Estimated by a model fitted to DFT

compound, functional, remark, result
La(001)–HfO2(210) (polar orthorhombic hafnia structure) interface, ML-r2SCAN+rVV10, this method failed a lab check: a work of adhesion's change between two substrates, interfacial cleavage energy 1.74 J/m^2
cubic PrCd(100)/hexagonal CuScO2(11-22), ML-r2SCAN+rVV10, this method failed a lab check: work of separation, work of separation (WoS) 2.52 J/m^2
cubic Al(110)/cubic BN(110), ML-r2SCAN+rVV10, this method failed a lab check: work of separation, work of separation (WoS) 1.08 J/m^2
Tl(0001) on AlN(11−20) (wurtzite structure), ML-r2SCAN+rVV10, this method failed its lab check, interfacial cleavage energy 0.68 J/m^2
Os(0001) on Mo-ended SrMoO3(001) (cubic perovskite structure), ML-r2SCAN+rVV10, "this method has passed no lab check, and failed one on pairs that react", interfacial cleavage energy 2.93 J/m^2
Fe(110)–MoB2(01−12) (rhombohedral MoB2 type) interface, ML-r2SCAN+rVV10, "this method has passed no lab check, and failed one on pairs that react", interfacial cleavage energy 4.13 J/m^2
cubic CuAu3(100)/trigonal ZrTe2(0001), ML-r2SCAN+rVV10, -, work of separation (WoS) 1.05 J/m^2
tetragonal Ga2AsP(112) [zincblende (110)]/orthorhombic Sr2Nb2O7(010), ML-r2SCAN+rVV10, -, work of separation (WoS) 0.85 J/m^2
La(001) on TaN(11−20) (ε-TaN structure), ML-r2SCAN+rVV10, "this method has passed no lab check, and failed one on pairs that react", interfacial cleavage energy 2.6 J/m^2
hexagonal WC(10-10)/cubic NaBr(110), ML-r2SCAN+rVV10, this method failed a lab check: work of separation, work of separation (WoS) 0.36 J/m^2
P63/mmc K3Bi(10-10) on P63/mmc InSe(0001), ML-r2SCAN+rVV10, -, work of separation (WoS) 0.28 J/m^2
cubic PdAs2(111)/hexagonal Zr(0001), ML-r2SCAN+rVV10, -, work of separation (WoS) 3.72 J/m^2
orthorhombic YAlO3(001)/SnSe(010) (Cmcm), ML-r2SCAN+rVV10, -, work of separation (WoS) 0.48 J/m^2
rhombohedral Bi(01-15)/tetragonal FePd(101), ML-r2SCAN+rVV10, -, work of separation (WoS) 1.77 J/m^2
tetragonal HfO2(100)/tetragonal K2PdCl4(201), ML-r2SCAN+rVV10, -, work of separation (WoS) 0.56 J/m^2
cubic ZnCr2O4(100)/cubic CoO(100), ML-r2SCAN+rVV10, -, work of separation (WoS) 1.49 J/m^2
hexagonal HfB2(11-20)/cubic Al(100), ML-r2SCAN+rVV10, -, work of separation (WoS) 3.31 J/m^2
Fd-3m NdMg2(100) on Pm-3m TiTc(100), ML-r2SCAN+rVV10, -, work of separation (WoS) 3.59 J/m^2
hexagonal Nd(0001)/tetragonal NbGa3(112), ML-r2SCAN+rVV10, -, work of separation (WoS) 2.68 J/m^2
cubic HfC(100)/cubic ScPtSb(110), ML-r2SCAN+rVV10, this method failed a lab check: work of separation, work of separation (WoS) 1.55 J/m^2
Pca21 ZrO2(210) on Fm-3m RbI(110), ML-r2SCAN+rVV10, -, work of separation (WoS) 0.62 J/m^2
orthorhombic Ba2ZnSb2(110)/tetragonal AgInS2(101), ML-r2SCAN+rVV10, -, work of separation (WoS) 0.9 J/m^2
Fm-3m Al(110) on Pm-3m MgAu(111), ML-r2SCAN+rVV10, -, work of separation (WoS) 2.22 J/m^2
hexagonal Co(0001)/cubic PtSn2(110), ML-r2SCAN+rVV10, -, work of separation (WoS) 2.63 J/m^2